A fitted model's guesses for known or invented materials (not calculations)

[ML-HSE06] Mg3Be4Te4Se3 [P21]: predicted direct band gap = 3.32 eV